Machine-learning estimates, not calculations

## Yb(111) on Pd<sub>3</sub>Te<sub>2</sub>(021)
estimated r2SCAN+rVV10 results
interface separation energy: 2.58 J/m²

## LaRh<sub>2</sub>(111) on B<sub>6</sub>As(01-12)
estimated r2SCAN+rVV10 results
remark: this method failed a lab check: work of separation
interface separation energy: 2.74 J/m²

## FeSi(100) on MgRh<sub>2</sub>O<sub>4</sub>(100)
estimated r2SCAN+rVV10 results
interface separation energy: 3.44 J/m²

## Pd<sub>3</sub>Te<sub>2</sub>(010) on PbSe(100)
estimated r2SCAN+rVV10 results
remark: this method failed a lab check: work of separation
interface separation energy: 0.93 J/m²

## Pd(111) on RhSi(111)
estimated r2SCAN+rVV10 results
interface separation energy: 3.78 J/m²

## YMg(110) on ScSi(010)
estimated r2SCAN+rVV10 results
interface separation energy: 1.79 J/m²

## Im-3m W(100) on P4/nmm BaZrN2(001)
estimated r2SCAN+rVV10 results
remark: this method failed a lab check: work of separation
interface separation energy: 1.59 J/m²

## NdTe(100) on TiN(100)
estimated r2SCAN+rVV10 results
interface separation energy: 0.83 J/m²

## I4/mmm VNi3(001) on P2/c ScTaO4(110)
estimated r2SCAN+rVV10 results
remark: this method failed a lab check: work of separation
interface separation energy: 1.77 J/m²

## P-6m2 WC(10-10) on Cmcm NbB(010)
estimated r2SCAN+rVV10 results
interface separation energy: 5.37 J/m²

## NbB<sub>2</sub>(0001) on CaTe(100)
estimated r2SCAN+rVV10 results
remark: this method failed a lab check: work of separation
interface separation energy: 1.43 J/m²

## Pa-3 PtP2(100) on P4/nmm ThOTe(001)
estimated r2SCAN+rVV10 results
interface separation energy: 1.01 J/m²

## I4/m Ba2CaWO6(001) on R-3m CuAlO2(01-12)
estimated r2SCAN+rVV10 results
interface separation energy: 1.58 J/m²

## Pt(111) on SrTiN<sub>2</sub>(001)
estimated r2SCAN+rVV10 results
remark: this method failed a lab check: work of separation
interface separation energy: 1.54 J/m²

## Zr<sub>2</sub>InN(0001) on TiTe<sub>2</sub>(0001)
estimated r2SCAN+rVV10 results
interface separation energy: 1.96 J/m²

## Pm-3m NbRh3(100) on P-4m2 AlGaAs2(100) [zincblende (110)]
estimated r2SCAN+rVV10 results
remark: this method failed a lab check: work of separation
interface separation energy: 3.2 J/m²

## P21/m TaS3(10-1) on I41/a CaMoO4(112)
estimated r2SCAN+rVV10 results
remark: this method failed a lab check: work of separation
interface separation energy: 0.34 J/m²

## Au(111) on YScO<sub>3</sub>(001)
estimated r2SCAN+rVV10 results
remark: this method failed a lab check: work of separation
interface separation energy: 1.09 J/m²

## Pt<sub>2</sub>Ge<sub>3</sub>(100) on MgB<sub>7</sub>(001)
estimated r2SCAN+rVV10 results
remark: this method failed a lab check: work of separation
interface separation energy: 3.24 J/m²

## Rh<sub>2</sub>P(100) on NiGe(011)
estimated r2SCAN+rVV10 results
interface separation energy: 3.98 J/m²

## tetragonal Cu2ZnGeS4 (001) on top of rhombohedral CdCN2 (01-12)
estimated r2SCAN+rVV10 results
interface separation energy: 0.58 J/m²

## Y<sub>2</sub>C(10-14) on BaO<sub>2</sub>(001)
estimated r2SCAN+rVV10 results
remark: this method failed a lab check: work of separation
interface separation energy: 4.69 J/m²

## ZrSi<sub>2</sub>(001) on BaSb<sub>2</sub>O<sub>6</sub>(11-20)
estimated r2SCAN+rVV10 results
remark: this method failed a lab check: work of separation
interface separation energy: 2.66 J/m²

## NbTe<sub>2</sub>(20-1) on ZrIr<sub>3</sub>(111)
estimated r2SCAN+rVV10 results
interface separation energy: 1.89 J/m²